Approximate values from a learned model for possibly hypothetical materials.

With ML-r2SCAN+rVV10, we obtain for CrLiP₂Se₆ in bilayer form (remark: this method failed a lab check) a separation work of 0.25 J m-2.
With ML-r2SCAN+rVV10, we obtain for TaS₂Cl₂ in bilayer form (remark: this method failed a lab check) a separation work of 0.23 J m-2.
Calculations on MoAg₂S₄ in bilayer form with ML-r2SCAN+rVV10 (remark: this method failed a lab check) yield a separation work of 0.25 J m-2.
With ML-r2SCAN+rVV10, we obtain for NbCoTe₂ in bilayer form (remark: this method failed a lab check) a separation work of 0.37 J m-2.
Calculations on bilayer V2Se with ML-r2SCAN+rVV10 (remark: this method failed a lab check) yield a separation work of 0.49 J m-2.
With ML-r2SCAN+rVV10, we obtain for bilayer Ta4Ni2PdSe12 (remark: this method failed a lab check) a separation work of 0.34 J m-2.
With ML-r2SCAN+rVV10, we obtain for Fe₂Te₅ in bilayer form (remark: this method failed a lab check) a separation work of 0.42 J m-2.
With ML-r2SCAN+rVV10, we obtain for TaNiTe₅ in bilayer form (remark: this method failed a lab check) a separation work of 0.35 J m-2.
Calculations on Mn₂NiSe₄ in bilayer form with ML-r2SCAN+rVV10 (remark: this method failed a lab check) yield a separation work of 0.47 J m-2.
Calculations on bilayer MnBr2 with ML-r2SCAN+rVV10 (remark: this method failed a lab check) yield a separation work of 0.20 J m-2.
Calculations on SiOBr₂ in bilayer form with ML-r2SCAN+rVV10 (remark: this method failed a lab check) yield a separation work of 0.15 J m-2.
Calculations on MnI₂ in bilayer form with ML-r2SCAN+rVV10 (remark: this method failed a lab check) yield a separation work of 0.20 J m-2.